Approximate values from a learned model (not simulated directly)

Q: What does ML-r2SCAN+rVV10 give for Ag (111) on β-NaFeO2-structured LiGaO$_{2}$ (010) (remark: this method failed a lab check)?
A: The work of separation (WoS) is 0.9 J/m2.

Task: estimate the ML-r2SCAN+rVV10 result for Ag (111) on rock salt-structured NaCl (001) (remark: this method failed a lab check).
Answer: work of separation (WoS) 0.4 J/m2

Task: estimate the ML-r2SCAN+rVV10 result for AgMg (110) on rock salt-structured NbC (110) (remark: this method failed a lab check).
Answer: work of separation (WoS) 2.7 J/m2

Task: estimate the ML-r2SCAN+rVV10 result for Pb (111) on litharge-structured PbO (001) (remark: this method failed a lab check).
Answer: work of separation (WoS) 0.3 J/m2

Q: What does ML-r2SCAN+rVV10 give for Ir (111) on tungsten carbide-structured MoC (10$\bar{1}$1) (remark: this method failed a lab check)?
A: The work of separation (WoS) is 4.6 J/m2.

Q: What does ML-r2SCAN+rVV10 give for La (001) on zircon-structured ZrSiO$_{4}$ (101) (remark: this method failed a lab check)?
A: The work of separation (WoS) is 1.8 J/m2.

Q: What does ML-r2SCAN+rVV10 give for RuAl (110) on N-ended ε-Fe2N-structured Ta$_{2}$N ($\bar{1}$2$\bar{1}$1) (remark: this method failed a lab check)?
A: The work of separation (WoS) is 3.7 J/m2.

Task: estimate the ML-r2SCAN+rVV10 result for Ir(001) on Sr-ended SrMoO3(001) (cubic perovskite structure) (remark: this method failed a lab check).
Answer: work of separation (WoS) 2.0 J/m2

Q: What does ML-r2SCAN+rVV10 give for Pt$_{3}$Sn (111) on fluorite-structured PbF$_{2}$ (111) (remark: this method failed a lab check)?
A: The work of separation (WoS) is 0.7 J/m2.

Q: What does ML-r2SCAN+rVV10 give for Sr (001) on rutile-structured ZnF$_{2}$ (110) (remark: this method failed a lab check)?
A: The work of separation (WoS) is 1.8 J/m2.

Task: estimate the ML-r2SCAN+rVV10 result for Ru (0001) on SiO$_{2}$ (001) (α-cristobalite type) (remark: this method failed a lab check).
Answer: work of separation (WoS) 2.3 J/m2

Q: What does ML-r2SCAN+rVV10 give for Cu(111) on Ti-ended CaTiO3(010) (orthorhombic perovskite structure) (remark: this method failed a lab check)?
A: The work of separation (WoS) is 1.1 J/m2.

Q: What does ML-r2SCAN+rVV10 give for Sn (100) on Ga$_{2}$O$_{3}$ (010) (β-gallia type) (remark: this method failed a lab check)?
A: The work of separation (WoS) is 1.2 J/m2.

Task: estimate the ML-r2SCAN+rVV10 result for Ni (001) on TaN-ended ε-Fe2N-structured Ta$_{2}$N ($\bar{1}$2$\bar{1}$1) (remark: this method failed a lab check).
Answer: work of separation (WoS) 4.6 J/m2

Q: What does ML-r2SCAN+rVV10 give for Cd (0001) on K-ended cubic perovskite-structured KMgF$_{3}$ (001) (remark: this method failed a lab check)?
A: The work of separation (WoS) is 0.3 J/m2.

Task: estimate the ML-r2SCAN+rVV10 result for Ba (110) on fluorite-structured BaF$_{2}$ (110) (remark: this method failed a lab check).
Answer: work of separation (WoS) 0.5 J/m2

Task: estimate the ML-r2SCAN+rVV10 result for Ni (001) on orthorhombic perovskite-structured NaTaO$_{3}$ (120) (remark: this method failed a lab check).
Answer: work of separation (WoS) 1.3 J/m2

Q: What does ML-r2SCAN+rVV10 give for Sb (0001) on B-type pentoxide-structured Ta$_{2}$O$_{5}$ (100) (remark: this method failed a lab check)?
A: The work of separation (WoS) is 0.3 J/m2.

Task: estimate the ML-r2SCAN+rVV10 result for In (101) on Ga$_{2}$O$_{3}$ (11$\bar{2}$0) (corundum type) (remark: this method failed a lab check).
Answer: work of separation (WoS) 0.7 J/m2

Q: What does ML-r2SCAN+rVV10 give for Ta (110) on TaN-ended ε-Fe2N-structured Ta$_{2}$N (11$\bar{2}$1) (remark: this method failed a lab check)?
A: The work of separation (WoS) is 4.5 J/m2.

Task: estimate the ML-r2SCAN+rVV10 result for V (110) on rock salt-structured KBr (001) (remark: this method failed a lab check).
Answer: work of separation (WoS) 0.5 J/m2

Task: estimate the ML-r2SCAN+rVV10 result for In (101) on C-ended antiperovskite-structured Ti$_{3}$AlC (111) (remark: this method failed a lab check).
Answer: work of separation (WoS) 2.1 J/m2

Task: estimate the ML-r2SCAN+rVV10 result for Pt (111) on C40-structured NbSi$_{2}$ (11$\bar{2}$1) (remark: this method failed a lab check).
Answer: work of separation (WoS) 4.7 J/m2

Q: What does ML-r2SCAN+rVV10 give for CuPd(110) on NiGe(011) (MnP structure) (remark: this method failed a lab check)?
A: The work of separation (WoS) is 2.9 J/m2.

Task: estimate the ML-r2SCAN+rVV10 result for TiN (001) on rutile-structured SnO$_{2}$ (101) (remark: this method failed a lab check).
Answer: work of separation (WoS) 2.2 J/m2

Q: What does ML-r2SCAN+rVV10 give for CoAl(110) on SiO2(111) (α-cristobalite structure) (remark: this method failed a lab check)?
A: The work of separation (WoS) is 0.7 J/m2.

Q: What does ML-r2SCAN+rVV10 give for Cd (0001) on Mg-ended cubic perovskite-structured KMgF$_{3}$ (001) (remark: this method failed a lab check)?
A: The work of separation (WoS) is 0.4 J/m2.

Task: estimate the ML-r2SCAN+rVV10 result for Os (0001) on ζ-Fe2N-structured W$_{2}$C (111) (remark: this method failed a lab check).
Answer: work of separation (WoS) 4.3 J/m2

Task: estimate the ML-r2SCAN+rVV10 result for Pt(001) on Ti5Si3(10−10) (Mn5Si3 structure) (remark: this method failed a lab check).
Answer: work of separation (WoS) 5.6 J/m2

Q: What does ML-r2SCAN+rVV10 give for Co (0001) on wurtzite-structured AlN (11$\bar{2}$0) (remark: this method failed a lab check)?
A: The work of separation (WoS) is 2.1 J/m2.

Task: estimate the ML-r2SCAN+rVV10 result for Sn(100) on PtSi(011) (MnP structure) (remark: this method failed a lab check).
Answer: work of separation (WoS) 1.5 J/m2

Task: estimate the ML-r2SCAN+rVV10 result for Pt$_{3}$Sn (111) on BaO-ended cubic perovskite-structured BaSnO$_{3}$ (001) (remark: this method failed a lab check).
Answer: work of separation (WoS) 0.9 J/m2